Machine-learning estimates, not calculations

## Pt(111) on Nb2C(0001) (anti-CdI2 structure)
surrogate r2SCAN+rVV10 results
remark: this method has passed no lab check, and failed one on pairs that react
work of interfacial separation per unit area: 5.98 J/m^2

## Cmcm CaAg(010) on P-3m1 Ti2O(01-11)
surrogate r2SCAN+rVV10 results
interface separation energy: 1.46 J/m^2

## Co$_2$MnGa(110) (Fm$\bar{3}$m) with a TbAs(100) (Fm$\bar{3}$m) overlayer
surrogate r2SCAN+rVV10 results
interface separation energy: 2.14 J/m^2

## TiAl$_3$(112) (I4/mmm) with a ThTe(110) (Pm$\bar{3}$m) overlayer
surrogate r2SCAN+rVV10 results
interface separation energy: 1.98 J/m^2

## Ta(110) on TaN-ended Ta2N(11−21) (ε-Fe2N structure)
surrogate r2SCAN+rVV10 results
remark: this method has passed no lab check, and failed one on pairs that react
work of interfacial separation per unit area: 4.59 J/m^2

## Pb(001)/RuB$_2$(110) (ruthenium diboride type) interface
surrogate r2SCAN+rVV10 results
remark: this method has passed no lab check, and failed one on pairs that react
work of interfacial separation per unit area: 1.6 J/m^2

## SrNiF$_6$(11$\bar{2}$0) (R$\bar{3}$m) with a Li$_3$NbO$_4$(100) (I$\bar{4}$3m) overlayer
surrogate r2SCAN+rVV10 results
interface separation energy: 0.68 J/m^2

## MgTa$_2$O$_6$(101) (P4$_2$/mnm) with a Li(100) (Im$\bar{3}$m) overlayer
surrogate r2SCAN+rVV10 results
remark: this method failed a lab check: work of separation
interface separation energy: 1.52 J/m^2

## Au(100) (Fm$\bar{3}$m) with a Mo$_3$B$_2$(201) (P4/mbm) overlayer
surrogate r2SCAN+rVV10 results
interface separation energy: 3.15 J/m^2

## SrSb$_2$O$_6$(11$\bar{2}$0) (P$\bar{3}$1m) with a TaSb$_2$(001) (C2/m) overlayer
surrogate r2SCAN+rVV10 results
remark: this method failed a lab check: work of separation
interface separation energy: 3.5 J/m^2

## InGaP$_2$(100) (P$\bar{4}$m2) [zincblende (110)] with an AuZn(100) (Pm$\bar{3}$m) overlayer
surrogate r2SCAN+rVV10 results
remark: this method failed a lab check: work of separation
interface separation energy: 1.48 J/m^2

## Zr$_2$Ni(110) (I4/mcm) with a CoPt(001) (P4/mmm) overlayer
surrogate r2SCAN+rVV10 results
interface separation energy: 5.1 J/m^2

## BaNbO$_3$(100) (Pm$\bar{3}$m) with an IrGe(011) (Pnma) overlayer
surrogate r2SCAN+rVV10 results
interface separation energy: 1.67 J/m^2

## P3121 GeO2(10-11) on P21/m HfS3(001)
surrogate r2SCAN+rVV10 results
interface separation energy: 0.29 J/m^2

## BeAl$_2$O$_4$(100) (Pnma) with an Er(10$\bar{1}$0) (P6$_3$/mmc) overlayer
surrogate r2SCAN+rVV10 results
remark: this method failed a lab check: work of separation
interface separation energy: 2.64 J/m^2

## I4/mmm BaO2(001) on Fm-3m CrN(100)
surrogate r2SCAN+rVV10 results
interface separation energy: 0.84 J/m^2